A fitted model's guesses for known or invented materials (not calculations)

Calculations on Cd₀.₇₅Zn₀.₂₅Se/GaP₀.₈₁₂₅As₀.₁₈₇₅, coherently strained to (001)-oriented In₀.₉₃₇₅Ga₀.₀₆₂₅P with ML-HSE06 with spin–orbit coupling (remark: this method failed a lab check) yield a CBO (GaAs₀.₁₈₇₅P₀.₈₁₂₅ − Zn₀.₂₅Cd₀.₇₅Se) of 0.4 eV.